Calculated results with some random noise added

{"formula": "AlN", "case": "-3 state of La_Al + V_Al complex, wurtzite", "xc": "approximate r2SCAN", "migration barrier (within the (0 0 1) plane) [eV]": 2.88}
{"formula": "bixbyite Y2O3", "case": "nearest-neighbor pair of an O_i interstitial and an O interstitial", "xc": "approximate HSE06", "binding energy (positive if they attract) (between neutral defects) [eV]": -0.1}
{"formula": "4H-SiC", "case": "P_C-P_Si pair", "xc": "approximate HSE06", "+2/0 level relative to the VBM [eV]": 1.95}
{"formula": "ferroelectric orthorhombic HfO2", "case": "F on O's site next to interstitial H", "xc": "approximate HSE06", "reaction energy gain for F_O(+1) + H_i(+1) → F_O–H_i(+2) [eV]": 0.02}
{"formula": "Hf0.5Zr0.5O2 in hafnia's polar orthorhombic form, with Hf and Zr in alternate (001) planes", "case": "La on Hf's site next to Y on Hf's site", "xc": "approximate HSE06", "Fermi-level-dependent binding energy at the conduction band's bottom [eV]": -0.19}
{"formula": "Ge", "case": "B_Ge bound to a nearest-neighbour Ge vacancy in the -2 charge state, diamond-cubic, unpaired electrons: 1", "xc": "approximate r2SCAN", "remark": "The search reached its limit of time before it had tried every likely hop, so a lower path is likelier than usual; At the lowest form or the saddle a carrier is only weakly bound, and spreads over much of the supercell", "rate-limiting migration barrier (in all three dimensions) [eV]": 2.29}
{"formula": "α-Al2O3", "case": "complex of substitutional Hf on the Al site and the C_Al substitutional defect at nearest-neighbour separation", "xc": "approximate HSE06", "remark": "C_Al–Hf_Al(0) has rearranged away from the named sites", "pair binding energy (C_Al(-1) + Hf_Al(+1) → C_Al–Hf_Al(0)) [eV]": 2.28}
{"formula": "wurtzite ZnO", "sg": "P63mc", "case": "nearest-neighbour pair of S at a site normally held by O and a single Zn vacancy", "xc": "approximate HSE06", "remark": "S_O–v_Zn(+4) can rearrange into a lower defect; S_O–v_Zn(+4) may not be converged; S_O–v_Zn can rearrange into a lower defect", "transition level for +4/+1 relative to the VBM [eV]": 0.72}
{"formula": "α-BeO", "case": "B on Be's site next to a vacancy of O", "xc": "approximate HSE06", "remark": "B_Be–v_O can rearrange into a lower defect", "binding energy evaluated at the valence band's top [eV]": -1.14}
{"formula": "silicon", "case": "S on Si's site next to Sb on Si's site", "xc": "approximate HSE06", "pair binding energy for a Fermi level at mid-gap [eV]": 0.67}
{"formula": "zinc-blende GaAs", "sg": "F-43m", "case": "O on As's site next to Si on Ga's site", "xc": "approximate HSE06", "charge-neutral pair binding energy [eV]": 1.22}
{"formula": "c-In2O3", "case": "N substituting for O and W at a site normally held by In side by side", "xc": "approximate HSE06", "remark": "the host may rearrange around N_O–W_In(+5); N_O–W_In(+5) may not be converged", "transition level above valence band (+5/+4) [eV]": 0.3}
{"formula": "monoclinic ZrO2", "case": "complex of substitutional Hf on the Zr site and the Ca_Zr substitutional defect at nearest-neighbour separation", "xc": "approximate HSE06", "remark": "the host may rearrange around Ca_Zr–Hf_Zr(0); the host may rearrange around Ca_Zr(0)", "stabilization energy of the pair in Ca_Zr(0) + Hf_Zr(0) → Ca_Zr–Hf_Zr(0) [eV]": -0.44}
{"formula": "molybdenite (MoS2)", "sg": "P63/mmc", "case": "nearest-neighbour configuration of Cl substituting for S and Nb substituting for Mo", "xc": "approximate HSE06", "binding energy for Cl_S(+1) + Nb_Mo(-1) → Cl_S–Nb_Mo(0) [eV]": 0.55}
{"formula": "h-BN", "sg": "P63/mmc", "case": "nearest-neighbor pair of a boron vacancy and magnesium at a boron site", "xc": "approximate HSE06", "remark": "Mg_B–v_B(+1) can rearrange into a lower defect; Mg_B–v_B can rearrange into a lower defect; v_B can rearrange into a lower defect", "reaction energy gain for Mg_B(+1) + v_B(0) → Mg_B–v_B(+1) [eV]": 3.25}
{"formula": "wurtzite GaN", "sg": "P63mc", "case": "1NN complex of an extra N atom between lattice sites with Al at a site normally held by Ga", "xc": "approximate HSE06", "energy gain upon Al_Ga(0) + N_i(+1) → Al_Ga–N_i(+1) [eV]": 0.12}